Properties predicted by machine learning for materials that may not exist (not simulated directly).

Crystal  Space group  System  Functional  Remark  E_vac − E_VBM [eV]
In2 O5 Si1  No. 14  (10-1) surface plane, from the bulk band edges  ML-r²SCAN  -  7.50
SrMg₂F₆ (strontium magnesium fluoride)  No. 162  (0001) surface plane, from the bulk band edges  ML-HSE06  -  8.64
SrCa₂Se₃ (strontium calcium selenide)  No. 164  (10-12) surface plane, from the bulk band edges  ML-HSE06  -  5.07
LaTe₂ (lanthanum ditelluride)  No. 205  (110) surface plane, from the bulk band edges  ML-r2SCAN+rVV10  -  4.83
Al₂SnTe (aluminum tin telluride)  No. 122  (110) surface plane, from the bulk band edges  ML-r2SCAN+rVV10  -  4.89
F2 Ga2 O1 Se1  No. 166  (10-17) surface plane, from the bulk band edges  ML-HSE06  -  7.82
Ca₃CuRhO₆ (calcium copper rhodium oxide)  No. 15  (11-1) surface plane, from the bulk band edges  ML-r²SCAN  -  3.28
LaAlO₃ (lanthanum aluminum oxide)  No. 15  (010) surface plane, from the bulk band edges  ML-r²SCAN  -  5.95
TaCoSi (tantalum cobalt silicide)  No. 216  (110) surface plane, from the bulk band edges  ML-HSE06  -  5.05
SrTaO₂N (strontium tantalum oxynitride)  No. 40  (110) surface plane, from the bulk band edges  ML-HSE06  -  5.85
Sm₃InO₆ (samarium indium oxide)  No. 36  (110) surface plane, from the bulk band edges  ML-r²SCAN  4f levels left out  5.53
Na6HgSe4  P63mc  (0001) surface, from the bulk band edges  ML-r2SCAN+rVV10  -  3.97
Al2GeO4F2  Pnma  (001) surface, from the bulk band edges  ML-HSE06  -  10.82
SnNb₂O₇ (tin niobium oxide)  No. 52  (101) surface plane, from the bulk band edges  ML-r²SCAN  -  7.70
Ba2SiAs2  P21/c  (100) surface, from the bulk band edges  ML-r2SCAN+rVV10  -  2.80
HfAu2S6  P42/m  (201) surface, from the bulk band edges  ML-HSE06  -  6.11